crystal	method	remark	Young's modulus [GPa]
amorphous Si52B48 oxynitride with 39% N	ML-r2SCAN+rVV10	a learned potential made the glass	90
amorphous Si0.91Te0.09O0.918N0.721	ML-r2SCAN+rVV10	a learned potential made the glass	136
amorphous As22Se16P13Te49	ML-r2SCAN+rVV10	a learned potential made the glass	18
amorphous In34Sn29Hf19Zn18 oxide	ML-r2SCAN+rVV10	a learned potential made the glass	119
amorphous 94Ta2O5–6La2O3 (mol%)	ML-r2SCAN+rVV10	a learned potential made the glass	89
amorphous Hf79Li21 oxide	ML-r2SCAN+rVV10	a learned potential made the glass	138
amorphous B45H55 (1.752 g/cc)	ML-r2SCAN+rVV10	a learned potential made the glass	122
amorphous 39.8Y2O3–43.8SiO2–16.4La2O3 (mol%)	ML-r2SCAN+rVV10	a learned potential made the glass	95
amorphous 46SiO2–33ZrO2–21HfO2 (mol%)	ML-r2SCAN+rVV10	a learned potential made the glass	93
amorphous As26Ge19S55	ML-r2SCAN+rVV10	a learned potential made the glass	18
amorphous 78.6Nb2O5–12.5SiO2–8.9TiO2 (mol%)	ML-r2SCAN+rVV10	a learned potential made the glass	65
amorphous 34.9La2O3–45TiO2–20.2Bi2O3 (mol%)	ML-r2SCAN+rVV10	a learned potential made the glass	73
amorphous Y0.51Hf0.49O1.122N0.415	ML-r2SCAN+rVV10	a learned potential made the glass	128
amorphous W85Co15	ML-r²SCAN	a learned potential made the glass; the modulus is about 15% above a fully relaxed glass's	219
amorphous Hf0.92Si0.08O1.405N0.396	ML-r2SCAN+rVV10	a learned potential made the glass	155
amorphous Al70Au30 oxide	ML-r2SCAN+rVV10	a learned potential made the glass	119